Estimates for ideal, clean interfaces

According to ML-estimated r²SCAN+rVV10, HfTe2(0001) (P-3m1) on a TiSb2(101) (I4/mcm) substrate has a work per unit area to separate the interface into two free surfaces of 0.5 J/m².
At the ML-estimated r²SCAN+rVV10 level, LiGa(111) (Fd-3m) on a V6Si5(011) (Ibam) substrate shows a work per unit area to separate the interface into two free surfaces of 1.72 J/m².
According to ML-estimated r²SCAN+rVV10, MgAg(110) (Pm-3m) on a V2O5(001) (P21/m) substrate (remark: this method failed a lab check: work of separation) has a work per unit area to separate the interface into two free surfaces of 2.12 J/m².
At the ML-estimated r²SCAN+rVV10 level, BaI2(001) (Pnma) on a ZnCN2(100) (I-42d) substrate shows a work per unit area to separate the interface into two free surfaces of 0.71 J/m².
At the ML-estimated r²SCAN+rVV10 level, Ag(110) (Fm-3m) on a W(110) (Pm-3n) substrate shows a work per unit area to separate the interface into two free surfaces of 3.16 J/m².
At the ML-estimated r²SCAN+rVV10 level, YGe3(001) (Cmcm) on a CsO(011) (Immm) substrate (remark: this method failed a lab check: work of separation) shows a work per unit area to separate the interface into two free surfaces of 0.4 J/m².
According to ML-estimated r²SCAN+rVV10, CuGaSe2(101) (I-42d) on a Ba2ZnSb2(110) (Ibam) substrate has a work per unit area to separate the interface into two free surfaces of 0.69 J/m².
According to ML-estimated r²SCAN+rVV10, Au(001) on BaSO4(100) (remark: this method failed a lab check: a work of adhesion's change between two substrates) has a reversible work per unit area to separate the interface into two free surfaces of 0.43 J/m².
At the ML-estimated r²SCAN+rVV10 level, LaBi(100) (Fm-3m) on a Ti5Si4(001) (P41212) substrate shows a work per unit area to separate the interface into two free surfaces of 1.84 J/m².
At the ML-estimated r²SCAN+rVV10 level, P4/mcc NbTe4(110) on P63/mmc Zn(0001) shows a work per unit area to separate the interface into two free surfaces of 0.46 J/m².
At the ML-estimated r²SCAN+rVV10 level, AcH2(110) (Fm-3m) on a Zr3Te(110) (I-4) substrate shows a work per unit area to separate the interface into two free surfaces of 1.95 J/m².
According to ML-estimated r²SCAN+rVV10, Pm-3m HoRh(100) on Fm-3m NaI(100) (remark: this method failed a lab check: work of separation) has a work per unit area to separate the interface into two free surfaces of 0.7 J/m².
According to ML-estimated r²SCAN+rVV10, I4/mmm TaNi2(112) on R-3m RbTbSe2(10-14) (remark: this method failed a lab check: work of separation) has a work per unit area to separate the interface into two free surfaces of 1.83 J/m².
According to ML-estimated r²SCAN+rVV10, C2 Ni5Ge3(100) on Fm-3m Mg2Ge(110) (remark: this method failed a lab check: work of separation) has a work per unit area to separate the interface into two free surfaces of 2.31 J/m².
At the ML-estimated r²SCAN+rVV10 level, Gd2BiO2(103) (I4/mmm) on a Ti2N(210) (P42/mnm) substrate shows a work per unit area to separate the interface into two free surfaces of 2.72 J/m².
At the ML-estimated r²SCAN+rVV10 level, SnS2(0001) (P-3m1) on a BaGeF6(11-20) (R-3m) substrate shows a work per unit area to separate the interface into two free surfaces of 0.2 J/m².